Q: What does ML-r2SCAN+rVV10 shifted to the HSE06 gap give for KHg2O2I (space group P6222)?
A: The zero-frequency electronic refractive index is 2.06.

Q: What does ML-HSE06 give for the CsHfIn4Ag3O10(10-11) surface (space group P-31m) (from the bulk band edges)?
A: The EA is 3.53 eV.

Q: What does ML-r2SCAN+rVV10 shifted to the HSE06 gap give for H4C6BrO2 (space group P21)?
A: The direct absorption coefficient at 589 nm is 0.0 per μm.

Task: estimate the ML-r2SCAN+rVV10 result for rhombohedral Zr3O(0001)/trigonal CdCl2(0001).
Answer: interface dipole (ID) -0.11 eV